These calculated values have been blurred a little, so none is exact

crystal, space group, case, functional, remark, result
rock-salt MgO, -, F in place of one O atom next to a missing Mg atom, approximate HSE06, -, neutral complex dissociation energy 7.23 eV
wurtzite GaN, -, Fe on Ga's site next to Mg on Ga's site, approximate HSE06, -, reaction energy gain for Fe_Ga(0) + Mg_Ga(0) → Fe_Ga–Mg_Ga(0) 0.27 eV
ZnSe, F-43m, "migration of interstitial C, zinc-blende, charge +2", approximate HSE06, -, long-range migration barrier (in all three dimensions) 0.95 eV
monoclinic ZrO2, -, N substituting for O paired with N occupying one O site at nearest-neighbour distance, approximate HSE06, -, complex binding energy with E_F at the conduction band's bottom 0.31 eV
MoS2, -, "+2 state of interstitial Mg atoms, bulk 2H", approximate r2SCAN, -, migration energy (within the (0 0 1) plane) 1.06 eV
diamond cubic Si, Fd-3m, first-neighbour pair formed by a single In atom replacing Si and the Na_i defect, approximate HSE06, -, binding energy (positive if they attract) (In_Si(-1) + Na_i(+1) → In_Si–Na_i(0)) 1.11 eV
wurtzite ZnO, -, N occupying one O site and the Al-on-Zn substitution side by side, approximate HSE06, the host may rearrange around N_O(+3), pair binding energy for a Fermi level at the valence band's top -1.66 eV
HfZrO4, Pc, "C on O's site next to Ti on Hf's site, an ordered alloy", approximate HSE06, the host may rearrange around C_O–Ti_Hf(+6); C_O–Ti_Hf(+6) may not be converged; the host may rearrange around C_O–Ti_Hf(+4), +6/+4 thermodynamic level (from VBM) 3.02 eV
SrTiO3, I4/mcm, "+2 state of interstitial Pd, tetragonal", approximate r2SCAN, -, migration barrier (in all three dimensions) 2.53 eV
tungstenite (WS2), P63/mmc, first-neighbour pair formed by a vacancy left by a missing W atom and Cl occupying one S site, approximate HSE06, v_W(-3) may not be converged, binding energy for E_F pinned at the conduction band's bottom 2.14 eV
CdTe, -, "vacancy-mediated Na_Cd (V_Cd partner) [-3], zinc-blende", approximate r2SCAN, "The guest and the vacancy have formal charges of one sign, so they may repel, and be kept together only by the definition; In r2SCAN a form with the empty site further from the guest, or the host further rearranged, lies up to 0.2 eV below the lowest compact form", migration barrier (in all three dimensions) 0.88 eV
orthorhombic Si2N2O, -, single O atom replacing N with a vacancy left by a missing N atom as its nearest neighbour, approximate HSE06, v_N(0) can rearrange into a lower defect; v_N can rearrange into a lower defect, neutral complex dissociation energy 2.79 eV
3C-SiC, -, Al-on-Si substitution and an empty Si lattice site side by side, approximate HSE06, Al_Si–v_Si(-1) can rearrange into a lower defect; Al_Si–v_Si can rearrange into a lower defect; v_Si can rearrange into a lower defect, binding energy (positive if they attract) (Al_Si(-1) + v_Si(0) → Al_Si–v_Si(-1)) 0.02 eV
bixbyite Y2O3, -, one Ge atom in place of a host Y atom in the first coordination shell of Ca substituting for Y, approximate HSE06, -, reaction energy gain for Ca_Y(0) + Ge_Y(+1) → Ca_Y–Ge_Y(+1) 0.78 eV
monoclinic HfO2, -, first-neighbour pair formed by a single C atom replacing O and a single S atom replacing O, approximate HSE06, a level of C_O–S_O may be missing, binding energy (positive if they attract) (C_O(+1) + S_O(0) → C_O–S_O(+1)) 2 eV
2H-WSe2, -, 1NN complex of Nb on the W sublattice with O at a site normally held by Se, approximate HSE06, -, transition level above valence band (0/-1) 0.09 eV
Cu2O, Pn-3m, Cl occupying one O site immediately neighbouring Zn occupying one Cu site, approximate HSE06, the host may rearrange around Cl_O–Zn_Cu(-2); the host may rearrange around Cl_O(-1), charge-conserving binding energy for Cl_O(-1) + Zn_Cu(-1) → Cl_O–Zn_Cu(-2) 1.14 eV
corundum (Al2O3), -, 1NN complex of Ti substituting for Al with Ca at a site normally held by Al, approximate HSE06, -, association energy for Ca_Al(-1) + Ti_Al(-1) → Ca_Al–Ti_Al(-2) -0.06 eV
zinc-blende GaP, F-43m, Mg_Ga-H_i pair, approximate HSE06, -, binding energy for E_F pinned at mid-gap 1.08 eV
wurtzite BeO, -, first-neighbour pair formed by one H atom in an interstitial position and F occupying one O site, approximate HSE06, -, transition level above valence band (0/-2) 8.7 eV
rhombohedral LaAlO3, R-3c, N on O's site next to a vacancy of La, approximate HSE06, -, transition level above valence band (+1/-3) 0.95 eV
zinc-blende InP, F-43m, complex of O replacing a P atom and a vacant In site, approximate HSE06, O_P–v_In(+2) can rearrange into a lower defect; O_P–v_In can rearrange into a lower defect; the host may rearrange around O_P–v_In(+2); v_In(0) can rearrange into a lower defect; the host may rearrange around v_In(0); v_In can rearrange into a lower defect, binding energy (attraction positive) for O_P(+1) + v_In(0) + h⁺ → O_P–v_In(+2) 1.31 eV
α-quartz SiO2, P3221, substitutional S on the O site as a nearest neighbour of a single Na interstitial, approximate HSE06, S_O–Na_i(+3) may not be converged; the host may rearrange around S_O–Na_i(+3), position of the +3/0 level above the VBM 2.27 eV
InGaZnO4, P2/m, "La migration by the interstitial mechanism, ordered crystalline, charge +3", approximate r2SCAN, In r2SCAN another form that isn't compact lies up to 0.5 eV below the one that the barrier counts from, migration barrier (along [0 1 0]) 2.03 eV
cubic Sc2O3, Ia-3, F on O's site next to a vacancy of O, approximate HSE06, -, "energy lowering upon pairing, F_O(+1) + v_O(+1) → F_O–v_O(+2) -0.15 eV"
C, -, "C-site Al with an adjacent C vacancy with charge -2, diamond-cubic, unpaired electrons: 1", approximate HSE06, The r2SCAN search in the smaller supercell gave a path whose top lies 0.2 eV above this path's highest saddle in that same cell, migration enthalpy (in all three dimensions) 7.61 eV
zinc-blende SiGe, F-43m, "Ge vacancy beside a V_Ge vacancy, an ordered alloy", approximate HSE06, v_Ge–v_Ge(0) can rearrange into a lower defect; v_Ge–v_Ge(-1) can rearrange into a lower defect, transition level for 0/-1 relative to the VBM 0.21 eV
BAs, F-43m, "interstitial Ca diffusion, zinc-blende, charge +2", approximate HSE06, -, migration barrier (in all three dimensions) 2.4 eV
AlAs, F-43m, "Zn hopping via vacancies, zinc-blende, on Al's site, paired with a vacancy of Al, charge -4", approximate r2SCAN, "The guest and the vacancy have formal charges of one sign, so they may repel, and be kept together only by the definition", migration barrier (in all three dimensions) 1.43 eV
TiSi2, Fddd, "Nb migration by the vacancy mechanism, C54, on Ti's site, paired with a vacancy of Ti", approximate r2SCAN, -, migration enthalpy (in all three dimensions) 4.87 eV
β-Si3N4, P63/m, Mg replacing a Si atom beside Mg substituting for Si, approximate HSE06, the host may rearrange around Mg_Si–Mg_Si(+1); a lower state of Mg_Si–Mg_Si(+1) may be missing; the host may rearrange around Mg_Si–Mg_Si(0), transition level above valence band (+1/0) 0.17 eV
hexagonal La2O3, P-3m1, complex of Ge substituting for La and a vacant La site, approximate HSE06, the host may rearrange around Ge_La–v_La(+1); Ge_La–v_La can rearrange into a lower defect; the host may rearrange around v_La(0), binding energy for E_F pinned at the host's own trapped hole's level 0.17 eV